1. La₄IrTeSe₂ (111) surface in P2/m: ML-DFT-r2SCAN E_ads of CO (r2SCAN) -1.79 eV
2. LaOCl (001) with a NbPd₃ (001) overlayer: ML-r²SCAN+rVV10 (remark: this method failed a lab check) work of separation 0.91 J/m2
3. ScGa₃ on GaN (0001): ML-r²SCAN with HSE06 band edges (remark: this method failed a lab check) φ_Bn 0.87 eV
4. lithium niobium vanadium boride Li₂NbVB₂ in Cmcm: ML-DFT-r2SCAN G-modulus 50 GPa
5. amorphous Al65Ti24Hf11 oxide: ML-r²SCAN+rVV10 (remark: a learned potential made the glass) ρ 4.29 g/cm3
6. single-layer WSSe (Se side down)/TiS₂ interface: ML-r²SCAN+rVV10 with HSE06 band edges (remark: this method failed a lab check) φ_Bn 2.02 eV
7. Cr₁₄H₁₂F₂N₂Se₃ in P-1: ML-r²SCAN+rVV10 CBM effective mass 4.1 m0
8. tungsten aluminum boride WAlB in I4₁/amd, neutral Al vacancy (VAl), Al-rich regime: ML-DFT-r2SCAN energy of formation 0.58 eV
9. tantalum aluminum silicon oxide glass (Al/(Ta+Al+Si) = 0.12, Si/(Ta+Al+Si) = 0.09): ML-r²SCAN+rVV10 (remark: a learned potential made the glass) formation energy -3.03 eV/atom
10. zirconium zinc nitride Zr₃Zn₃N in Fd-3m, (100) surface plane: ML-DFT-r2SCAN E_ad of H using r²SCAN -1.22 eV
11. Cu₅SiAs₂S₅ (011) surface in P2₁: ML-DFT-r2SCAN surface energy σ 0.40 J/m2
12. SbSiTe3 in R3m, (11-20) surface: ML-RPBE CH₃ adsorption energy (RPBE) 0.76 eV
13. titanium boride Ti₇B₃ in P2₁/m, (001) surface plane: ML-DFT-PBEsol surface energy σ 2.44 J/m2
14. erbium cadmium sulfide Er₄CdS₇ in P3m1: ML-r²SCAN+rVV10 (remark: 4f levels left out) estimated bandgap energy 1.74 eV
15. zirconium tantalum silicide Zr₅TaSi₄ in P4/m: ML-DFT-r2SCAN formation energy per atom -0.89 eV/atom
16. interface between Cr (110) and CrB-type TaB (101): ML-r²SCAN+rVV10 (remark: this method failed a lab check) work of separation 4.33 J/m2
17. barium magnesium fluoride Ba₂Mg₃F₁₀ in C2/m, Ni-for-Mg substitution (NiMg): ML-DD-RSH-CAM (remark: further charges may be stable) (0/-) CTL above the VBM 9.05 eV
18. β-(AlₓGa₁₋ₓ)₂O₃ (x = 0.25)/β-(AlₓIn₁₋ₓ)₂O₃ (x = 0.75) interface on β-Al₀.₂₅Ga₁.₇₅O₃(001): an ML model of a dielectric-dependent hybrid+SOC (remark: this method failed a lab check) valence-band edge of β-Al₀.₅Ga₁.₅O₃ above that of β-Al₁.₅In₀.₅O₃ 0.26 eV
19. GaSiGeSe in P1: ML-r²SCAN+rVV10 G-modulus 32.0 GPa
20. PmCo2Si2 in I4/mmm, (001) surface: ML-RPBE OH adsorption energy (RPBE) -1.57 eV
21. a-SiO₂/a-HfO₂ heterostructure with a ternary oxide interlayer of 50 cation% Mg and 50 cation% Ti: ML-DFT-r2SCAN (remark: a learned potential made the glass; this method failed a lab check; the HfO2 is largely crystalline) V_t shift -0.180 V
22. In₀.₄₃₇₅Al₀.₅₆₂₅As₀.₅₆₂₅Sb₀.₄₃₇₅/GaSb interface on GaAs₀.₄₃₇₅Sb₀.₅₆₂₅(110): ML-HSE06+SOC (remark: this method failed a lab check) valence-band edge of In₀.₄₃₇₅Al₀.₅₆₂₅As₀.₅₆₂₅Sb₀.₄₃₇₅ above that of GaSb -0.63 eV
23. Ba₂CuTeO₆ (111) surface in Fm-3m, from the bulk band edges: ML-DFT-HSE06 VBM depth below vacuum 5.53 eV
24. cesium copper sulfide CsCu₃S₂ in P-3m1: ML-DFT-HSE06 estimated bandgap energy 2.64 eV